Estimates, from a fitted model

# ML-estimated stiffness coefficient C12 [GPa]; ML-estimated linear thermal expansion coefficient [10⁻⁶/K]; ML-estimated melting point [K]; ML-estimated average volume per atom [Å³]; ML-estimated thermal conductivity [W/m·K]
Cu0.98Au0.02 123 16.3 1310 11.88 335
KAg3PNO7 40.0 24.4 788 14.10 0.58
NiPtIn 134 12.4 1306 15.29 19.3
cubic VScMo [Im-3m, no. 229] 96 8.3 1722 17.58 18.3
Mo3As7 92 9.8 1648 17.06 7.9
Nb0.99Ir0.01 134 7.4 2674 18.08 43.1
SN2 5.7 37.0 283 16.83 6.7
Ta0.06V0.94 128 8.1 2041 14.05 18.8